{"compound": "amorphous Zn0.9Sc0.1O1.05 on Ge", "method": "ML-r²SCAN with hybrid band edges", "remark": "a learned potential made the glass; this method failed a lab check", "conduction-edge offset (Zn0.9Sc0.1O1.05 minus Ge) [eV]": 0.30}
{"compound": "HfOs/Si(111) stack, with interfacial Sc", "method": "ML-r²SCAN with HSE06 band edges", "remark": "this method failed a lab check", "electron barrier height [eV]": 0.31}